Q: What does ML-r2SCAN+rVV10 give for Pnna SnWO4(010) on top of P4_2/mnm TaO2(101), coincidence cell 2 (remark: this method failed a lab check)?
A: The work of separation is 1.19 J/m².

Q: What does ML-r²SCAN give for LiZn [Pm-3m, #221]?
A: The shear modulus is 27.2 GPa.

Task: estimate the ML-r²SCAN result for the (01-15) surface of SrMnSi3O3 [R3].
Answer: surface energy 0.78 J/m²

Task: estimate the ML-HSE06 on a learned potential's paths result for Bi migration by the vacancy mechanism in Bi2TeS2 [Immm] (charge: 3, path: the easiest).
Answer: migration barrier 0.79 eV

Q: What does ML-r²SCAN give for the (001) surface plane of Ta8MoGa2Au [Cccm, #66]?
A: The surface energy is 2.39 J/m².

Q: What does ML-HSE give for non-crystalline Ge32S24Sb6Si11Te27 (remark: a learned potential made the glass)?
A: The predicted gap without tail states is 1.67 eV.

Q: What does ML-r²SCAN give for crystalline Ta3Zr deposited on Al2O3 (remark: a learned potential made the glass; this method failed a lab check)?
A: The effective work function is 3.83 eV.

Q: What does ML-r²SCAN give for the (100) surface plane of TmFeIr [Amm2, #38]?
A: The surface energy is 2.00 J/m².

Task: estimate the ML-r²SCAN result for SrCd4O5 [C2/m, #12] (temperature: 300 K).
Answer: isotopically pure lattice thermal conductivity 4.8 W/(m K)

Task: estimate the ML-r²SCAN result for Ca3LaSn4 [Pmm2].
Answer: predicted band gap 0.00 eV

Task: estimate the ML-r2SCAN with hybrid band edges result for the Ba0.6Ta0.4O1.6/4H-SiC heterojunction (remark: a learned potential made the glass; this method failed a lab check).
Answer: electron barrier 0.21 eV

Task: estimate the ML-r2SCAN+U+rVV10, with HSE06's ε∞ result for La2CuWO6 [P2_1/c, #14].
Answer: static dielectric constant 24.2

Task: estimate the ML-r²SCAN result for cobalt monocarbide [P6_3/mmc, #194].
Answer: plasma frequency 4.25 eV

Task: estimate the ML-r²SCAN result for the (100) surface plane of Y2OSe2 [P2_1/c, #14] (from the bulk band edges).
Answer: ionization energy 5.19 eV

Task: estimate the ML-r2SCAN, quasi-harmonic to first order result for Mg3Ga5 [R-3].
Answer: mean linear thermal expansion at 300 K by r2SCAN 22.3 10⁻⁶/K

Task: estimate the ML-r²SCAN result for Ta5Cr4Ru [P4/mmm, #123].
Answer: plasma frequency 4.80 eV

Task: estimate the ML-HSE result for ScRu4As10P2 [C2/m, #12].
Answer: predicted band gap 0.00 eV

Q: What does ML-r²SCAN give for Rb2BaSiO4 [P213]?
A: The formation energy is -2.63 eV per atom.

Q: What does ML-r2SCAN+rVV10 give for AlHfNS2 [C2/m, #12]?
A: The predicted band gap is 1.51 eV.

Task: estimate the ML-r2SCAN+rVV10 with HSE06 band edges result for a Pt3Sn(111) coating on LiYF4(112) (scheelite type).
Answer: electron barrier 4.71 eV

Task: estimate the ML model of the study of adsorption in HSE06 (starting from r2SCAN's structures) result for the (010) surface plane of ZrSi2N4 [Pbam, #55].
Answer: adsorption energy of O by HSE06 1.58 eV

Task: estimate the ML-r2SCAN and r2SCAN+rVV10 result for Ge4SeS3 [Pm, #6].
Answer: static dielectric constant 21.0

Task: estimate the ML-r2SCAN+rVV10 result for Ag3Gd3TiSe8 [R-3m, #166].
Answer: shear modulus 16.8 GPa

Q: What does ML-r²SCAN give for MgV2O4(OH)4 [C2, #5] (temperature: 300 K)?
A: The isotopically pure lattice thermal conductivity is 3.01 W/(m K).